Formula; Space group; Case; Functional; Remark; Result
Rb3GaSb2; Ibam; Ge on Sb's site, in the growth that favours it most; ML-r²SCAN with HSE06 band edges; further charges may be stable; formation energy for EF in the middle of the band gap 0.72 eV
bilayer of TiNbS₄; -; -; ML-r²SCAN+rVV10; this method failed a lab check; work of adhesion (Wad) 0.349 J/m2
cubic N4 Se3; Fd3̄m; neutral vacancy on the nitrogen sublattice (V(N)), μ_N at the N-rich limit; ML-r2SCAN; -; defect formation enthalpy ΔHf 0.09 eV
A15 Mo; -; Sb in dilute solid solution; ML-r2SCAN; -; heat of solution with respect to the pure elemental solute 0.29 eV
P-31m Ta2N(11-2-1) on Cmc21 Mg2PN3(100); -; -; ML-r²SCAN+rVV10 with HSE06 band edges; this method failed a lab check; electron barrier height 2.48 eV
Fe2Co2Al; I4/mmm; (110) surface; ML-r2SCAN; -; surface formation energy 2.45 J/m2
P63/mmc NiSb(10-11) on Pn-3m SiC2N4(110); -; -; ML-r²SCAN+rVV10 with HSE06 band edges; this method failed a lab check; electron barrier height 3.10 eV
orthorhombic Ba2 I2 O1; Ibam; potassium-for-barium substitution (K(Ba)), at the allowed chemical potentials that minimize its formation energy; ML-r²SCAN with HSE06 band edges; further charges may be stable; formation energy for EF in the middle of the band gap 0.22 eV